# Estimates from a network trained on simulations for possibly hypothetical materials (not simulated directly)

an ML model of a learned potential predicts that amorphous P74Mg26 oxide has a density of 2.67 g/cm³.

an ML model of a learned potential gives melt-quenched amorphous magnesium aluminum scandium silicon oxide (Al/(Mg+Al+Sc+Si) = 0.29, Sc/(Mg+Al+Sc+Si) = 0.17, Si/(Mg+Al+Sc+Si) = 0.17) a density of 2.99 g/cm³.

an ML model of a learned potential predicts that amorphous Sb30As10Ge10Se30Te20 has a density of 5.30 g/cm³.

an ML model of a learned potential predicts that melt-quenched amorphous aluminum silicon tantalum oxide (Si/(Al+Si+Ta) = 0.31, Ta/(Al+Si+Ta) = 0.23) has a density of 3.79 g/cm³.

an ML model of a learned potential gives melt-quenched amorphous SrSiTaON (25.4 at.% Sr, 11.4 at.% Si, 5.5 at.% Ta, 49 at.% O and 8.7 at.% N) a density of 4.58 g/cm³.

an ML model of a learned potential predicts that amorphous As27Ge15Te58 has a density of 5.24 g/cm³.

an ML model of a learned potential predicts that melt-quenched amorphous Ga–Ge–Si–Se (21 at.% Ga, 17 at.% Ge, 9 at.% Si and 53 at.% Se) has a density of 4.39 g/cm³.

an ML model of a learned potential predicts that amorphous Mg34Sb34Ta32 oxide has a density of 5.30 g/cm³.

an ML model of a learned potential predicts that melt-quenched amorphous SiLaON (26.6 at.% Si, 12.5 at.% La, 39 at.% O and 21.9 at.% N) has a density of 4.11 g/cm³.

an ML model of a learned potential gives melt-quenched amorphous silicon barium oxide (Ba/(Si+Ba) = 0.24) a density of 3.06 g/cm³.

an ML model of a learned potential gives melt-quenched amorphous YSiScON (20.1 at.% Y, 13.1 at.% Si, 7.8 at.% Sc, 41.4 at.% O and 17.7 at.% N) a density of 4.29 g/cm³.

an ML model of a learned potential predicts that melt-quenched amorphous Ge–As–Se–S (16 at.% Ge, 26 at.% As, 44 at.% Se and 14 at.% S) has a density of 3.85 g/cm³.

an ML model of a learned potential predicts that amorphous Ti83Si13Sc4 oxide has a density of 4.00 g/cm³.

an ML model of a learned potential gives melt-quenched amorphous silicon yttrium aluminum oxide (Y/(Si+Y+Al) = 0.25, Al/(Si+Y+Al) = 0.08) a density of 2.98 g/cm³.

an ML model of a learned potential gives amorphous Si90Sc10 oxynitride with 30% N a density of 2.63 g/cm³.

an ML model of a learned potential predicts that melt-quenched amorphous AlSiYMgON (13.9 at.% Al, 10.4 at.% Si, 10 at.% Y, 9.1 at.% Mg, 37.9 at.% O and 18.7 at.% N) has a density of 3.56 g/cm³.

an ML model of a learned potential gives amorphous As57Ce22Te21 a density of 4.92 g/cm³.

an ML model of a learned potential gives amorphous As46S46Se8 a density of 3.30 g/cm³.

an ML model of a learned potential gives melt-quenched amorphous SiMgTiYON (19.5 at.% Si, 16.5 at.% Mg, 3.4 at.% Ti, 3 at.% Y, 39.8 at.% O and 17.9 at.% N) a density of 3.07 g/cm³.

an ML model of a learned potential predicts that melt-quenched amorphous Si–Te (32 at.% Si and 68 at.% Te) has a density of 4.27 g/cm³.

an ML model of a learned potential gives melt-quenched amorphous Si–As–Te–Se (11 at.% Si, 17 at.% As, 36 at.% Te and 36 at.% Se) a density of 4.48 g/cm³.

an ML model of a learned potential predicts that amorphous Sb63Al33Sc4 oxide has a density of 4.13 g/cm³.

an ML model of a learned potential predicts that melt-quenched amorphous Ge–Sb–S (7 at.% Ge, 36 at.% Sb and 57 at.% S) has a density of 3.90 g/cm³.

an ML model of a learned potential predicts that melt-quenched amorphous SiSrTiON (23.4 at.% Si, 14.1 at.% Sr, 2.8 at.% Ti, 45.9 at.% O and 13.7 at.% N) has a density of 3.38 g/cm³.

an ML model of a learned potential gives melt-quenched amorphous aluminum yttrium silicon tantalum oxide (Y/(Al+Y+Si+Ta) = 0.32, Si/(Al+Y+Si+Ta) = 0.19, Ta/(Al+Y+Si+Ta) = 0.11) a density of 4.30 g/cm³.

an ML model of a learned potential predicts that amorphous As55La28Ta17 oxynitride with 40% N has a density of 5.68 g/cm³.

an ML model of a learned potential predicts that melt-quenched amorphous SiAlYON (24 at.% Si, 12.2 at.% Al, 1.9 at.% Y, 47 at.% O and 14.8 at.% N) has a density of 2.78 g/cm³.

an ML model of a learned potential gives melt-quenched amorphous Ga–As–Te–Se (7 at.% Ga, 9 at.% As, 10 at.% Te and 74 at.% Se) a density of 4.43 g/cm³.

an ML model of a learned potential predicts that melt-quenched amorphous As–Te–S (62 at.% As, 12 at.% Te and 26 at.% S) has a density of 4.10 g/cm³.

an ML model of a learned potential gives melt-quenched amorphous SiAlYON (25.9 at.% Si, 8.2 at.% Al, 5.1 at.% Y, 38.9 at.% O and 21.9 at.% N) a density of 3.09 g/cm³.

an ML model of a learned potential gives melt-quenched amorphous aluminum yttrium silicon oxide (Y/(Al+Y+Si) = 0.32, Si/(Al+Y+Si) = 0.16) a density of 3.64 g/cm³.

an ML model of a learned potential gives melt-quenched amorphous Ge–Te–Se (30 at.% Ge, 26 at.% Te and 44 at.% Se) a density of 4.52 g/cm³.